1. (11-1)-oriented K8ThMo6O24 surface (P-1): ML-RPBE H adsorption energy (RPBE) 0.36 eV
2. amorphous Sb92Zn8 oxide: ML-r2SCAN (remark: a learned potential made the glass) zero-frequency dielectric constant 15.0
3. Fe6NiRh (Cmmm): ML-r2SCAN plasma frequency 5.46 eV
4. non-crystalline (Al2O3)0.351(SrO)0.649: ML-r²SCAN+rVV10 (remark: a learned potential made the glass) energy of formation ΔEf -3.25 eV atom⁻¹
5. (100)-oriented PuCoSi2 surface (P21/m): ML-r2SCAN work function 3.29 eV
6. K3Al2As3 (P21/m), manganese atom occupying an aluminum lattice site: ML-DD-RSH-CAM (remark: further charges may be stable) charge-state transition level (0/-1) referenced to the VBM 0.51 eV
7. Ag3In on diamond(110): ML-r2SCAN interfacial energy σ 4.56 J m⁻²
8. β-Al0.25In0.5Ga1.25O3–β-Ga1.75Al0.25O3 heterointerface on β-Al1.5Ga0.5O3(010): an ML model of a dielectric-dependent hybrid + spin-orbit coupling (remark: this method failed a lab check) CBO (second layer relative to the first layer) 0.70 eV
9. ScTiCoRh (P4mm), (110) surface: ML-r2SCAN work function 4.02 eV
10. Er2Ta3O10(SeO3)2·H2O (P21/m): ML-r2SCAN effective hole mass 9.7 mₑ
11. (001)-oriented ThPdAs2 surface (Cmcm): ML-r2SCAN work function 4.05 eV
12. Rh (001) bonded to Hf-terminated SrHfO3 (101): ML-r²SCAN+rVV10 with HSE06 band edges electron Schottky barrier 3.04 eV
13. rhombohedral MgTiO3 (01-12) deposited on hexagonal SrIn2P2 (0001): ML-r²SCAN+rVV10 with HSE06 band edges VBO (film relative to the substrate) -3.82 eV
14. Li4Ba2MgGe2N6 (C2/m): ML-HSE06 estimated band gap 3.33 eV
15. amorphous Si88Mg12 oxynitride with 28% N: ML-r2SCAN (remark: a learned potential made the glass) per-atom formation energy -2.30 eV atom⁻¹
16. Na-doped Ag at 700 K: ML-r2SCAN grain boundary segregation free energy -0.24 eV
17. Ta6Zn8Ge15 (Fm-3m): ML-r2SCAN G 54 GPa
18. face-centered cubic Pt, dilute Al solute: ML-r2SCAN enthalpy of dissolution of the solute from its elemental form -2.96 eV
19. ZnAl4As4Se (Pmn21), (120) surface, from the bulk band edges: ML-HSE06 ionization potential 5.74 eV
20. Nb2PS10 (P21212), N on P's site, in the growth that favours it most: ML-r²SCAN with HSE06 band edges (remark: further charges may be stable) ΔHf (EF = E_VBM + Eg/2) 2.20 eV
21. InGa3AsP3 (P-43m), As vacancy: ML-DD-RSH-CAM (remark: further charges may be stable) charge-state transition level (+1/0) referenced to the VBM 1.03 eV
22. Hf2WO3C2 (Cmc21), (001) surface: ML-r2SCAN E_surf 1.43 J m⁻²
23. film of VGe2 on InAlAs2 (001): ML-r2SCAN interfacial energy σ 1.13 J m⁻²
24. (001)-oriented Fe6Pd5 surface (C2/c): ML-r2SCAN CO adsorption energy (r2SCAN) -1.30 eV
25. MAX-phase Ti2AlN (0001) with an orthorhombic LaAsTe (001) overlayer: ML-r²SCAN+rVV10 (remark: this method failed a lab check) interfacial work of separation 2.55 J m⁻²
26. CdCr4Se8 (Cmce): ML-r2SCAN plasma frequency 1.44 eV
27. non-crystalline (Y2O3)0.575(ZnO)0.425: ML-r²SCAN+rVV10 (remark: a learned potential made the glass) E-modulus 106 GPa
28. monolayer α-In2Se3 (octahedral In down) on Td-WTe2: ML-r²SCAN+rVV10 with HSE06 band edges (remark: this method failed a lab check) electron Schottky barrier -0.20 eV
29. PdRe on a-Al2O3: ML-r2SCAN (remark: a learned potential made the glass) work of adhesion Wad for rigid separation 1.10 J m⁻²
30. 1L WSSe (Se side down)/Co (0001) interface: ML-r²SCAN+rVV10 work of adhesion W_adh for rigid separation 0.94 J m⁻²
31. non-crystalline Si0.75B0.2Al0.05O0.899N0.651: ML-r2SCAN (remark: a learned potential made the glass) zero-frequency dielectric constant 5.46
32. non-crystalline Ag3P30Se67 (at.%): ML-r2SCAN (remark: a learned potential made the glass) zero-frequency dielectric constant 11.6